# A fitted model's guesses for possibly hypothetical materials (not simulated directly)

ML-r²SCAN+rVV10 run on YSbS4 (space group P21/c) finished: predicted band gap = 1.13 eV
ML-r²SCAN+U run on Sr4MnMo3O12 (space group P-6m2) finished: predicted band gap = 0.53 eV